Crystal; Symmetry; Method; Spin polarisation of the current [%]
Y-Ir-Zn compound Y2Ir2Zn3; C2/m; ML-r2SCAN meta-GGA; 7
BiRhRuO6; P-31c; ML-r2SCAN meta-GGA; 61
lanthanum yttrium iron carbide (LaY3Fe34C6); P1; ML-r2SCAN meta-GGA; 52
Sc-Ru-Al compound Sc3RuAl8; R3m; ML-r2SCAN meta-GGA; -11
potassium aluminum uranium selenide (K2AlU2Se6); C2/m; ML-r²SCAN+rVV10; 100
Mg-Sc-Mo-Pd compound Mg3Sc21Mo3Pd4; P3m1; ML-r2SCAN meta-GGA; -4
Be12Sb6Os2Ru; P4/nmm; ML-r2SCAN meta-GGA; 8
Ni3(O2)4; R-3; ML-r²SCAN+U; 77
Zr-Cu-Ag compound Zr2Cu2Ag; P4/mbm; ML-r2SCAN meta-GGA; 0
Ba-Ni-Rh compound Ba3Ni7Rh2; Pbam; ML-r2SCAN meta-GGA; 20
calcium iron titanium oxide (Ca2FeTiO6); P4/mmm; ML-r²SCAN+U; 100
magnesium nickel hydride (MgNi4H6); Cmcm; ML-r²SCAN+U; 20
Mn-V compound MnV5; P1; ML-r2SCAN meta-GGA; 0
La3Mn5Pd3Rh; Cmmm; ML-r2SCAN meta-GGA; 10
Ti5CoSi3; P63/mcm; ML-r2SCAN meta-GGA; 3
Zr-Ti-Al-Fe compound Zr4Ti2Al3Fe3; Cm; ML-r2SCAN meta-GGA; 18
Ba10Zn6Cu4Ag5; Fmmm; ML-r2SCAN meta-GGA; 0
Mn-Ni-Rh compound Mn3NiRh4; Pmmm; ML-r2SCAN meta-GGA; 9
Yb-U-Cu-Sn compound Yb3U3Cu4Sn4; P6/mmm; ML-r2SCAN meta-GGA; -18
Co10Ge3Si3; P-62m; ML-r2SCAN meta-GGA; 65
nickel lead selenide (Ni6PbSe2); I4mm; ML-r2SCAN meta-GGA; 14
Zr-Ni-Fe compound Zr6NiFe5; Cmmm; ML-r2SCAN meta-GGA; 38
V-W-Rh compound V5W4Rh; P4/mmm; ML-r2SCAN meta-GGA; -7
Zr-Ta-Cr compound ZrTaCr4; F-43m; ML-r2SCAN meta-GGA; -11